Assume the ML-estimated bandgap of KCsSi2O5 is 6.9 electronvolts.
Working with RbTiAlSe4? Remember its ML-estimated index n is 2.4.
Right, the ML-estimated a-axis lattice constant of CaH4N2 (space group I41/acd) is 7.08 Å.
entry: Au2Cd5S8 | ML-estimated fundamental band gap | 1.82 eV
For comparison, YGa4Hf2 has an ML-estimated atomic volume of 19.0 Å³.
OK so LiTeCN (Pnma) has an ML-estimated maximum zone-centre phonon frequency of 2200 cm⁻¹.
Lab notebook, p. 12: SrIn2Si2, ML-estimated thermal conductivity = 4.5 W/mK
// CuIn0.8Al0.2S1.88Se0.12: ML-estimated band gap is 1.4 eV
Importantly, the ML-estimated coefficient of thermal conductivity of lithium tetrabromoaluminate is 0.381 W/m·K.
Er7Si3 -> ML-estimated formation enthalpy: -0.71 eV/atom
Recall that the ML-estimated band gap of Cu3NO0.3564Se0.0396 is 1.3 eV.
Meanwhile, the ML-estimated band gap E_g of Zn2Si3S8 is 3.3 electronvolts.
Product: BaZnSeO
ML-estimated band gap: 3.48 electron volts
Does anyone have the ML-estimated compression modulus of TcO1.85Te0.15 handy?
It's 180 GPa.
# room-temperature ML-estimated thermal conductivity λ for N2NdY
value = '5.5 W/(m K)'
Here we consider AlCrHSO7, which has an ML-estimated volume per atom V₀ of 10.23 Å^3.